Surrogate-model predictions

1. rhombohedral RbErO2(10-14) with a rhombohedral Ag3AsSe3(11-20) overlayer: ML-estimated r²SCAN+rVV10 work of separation (WoS) 0.75 J/m2
2. orthorhombic Mo2C(101) with a cubic ThN(111) overlayer: ML-estimated r²SCAN+rVV10 work of separation (WoS) 3.8 J/m2
3. Co(0001) on LiGaO2(100) (β-NaFeO2 structure): ML-estimated r²SCAN+rVV10 (remark: this method failed a lab check: a work of adhesion's change between two substrates) interfacial cleavage energy 1.81 J/m2
4. Zn(0001) deposited on Ti-terminated Ti2AlN(0001): ML-estimated r²SCAN+rVV10 (remark: this method has passed no lab check, and failed one on pairs that react) interfacial cleavage energy 3.43 J/m2
5. tetragonal SrNb4O6(001) with a hexagonal BaAg5(0001) overlayer: ML-estimated r²SCAN+rVV10 work of separation (WoS) 1.34 J/m2
6. cubic InAs(100) with a cubic TaC(100) overlayer: ML-estimated r²SCAN+rVV10 (remark: this method failed a lab check: work of separation) work of separation (WoS) 1.22 J/m2
7. Pnnm PtGe2(010) on P63/mmc BN(0001): ML-estimated r²SCAN+rVV10 (remark: this method failed a lab check: work of separation) work of separation (WoS) 0.33 J/m2
8. Ir(111) deposited on zinc blende-structured SiC(110): ML-estimated r²SCAN+rVV10 (remark: this method failed its lab check) interfacial cleavage energy 4.14 J/m2
9. cubic CsAu(100) with a fcc Ag(111) overlayer: ML-estimated r²SCAN+rVV10 (remark: this method failed a lab check: work of separation) work of separation (WoS) 0.98 J/m2
10. tetragonal BaCu2O2(001) with a layered LiNbO2(0001) overlayer: ML-estimated r²SCAN+rVV10 work of separation (WoS) 1.49 J/m2
11. Fm-3m ErSb(100) on P63/mmc Cr2AlC(10-10): ML-estimated r²SCAN+rVV10 work of separation (WoS) 1.34 J/m2
12. tetragonal Zr5Te4(100) with a fcc Al(100) overlayer: ML-estimated r²SCAN+rVV10 work of separation (WoS) 0.68 J/m2